Estimates for ideal, clean interfaces

ML-predicted r2SCAN+rVV10 run on NiS(11-20) [R3m] covered by ZrH₂(101) [I4/mmm] finished: work of separation per unit area = 2.11 J m-2
ML-predicted r2SCAN+rVV10 run on AlB₂(0001) [P6/mmm] covered by MoB₂(10-14) [R-3m] finished: work of separation per unit area = 3.15 J m-2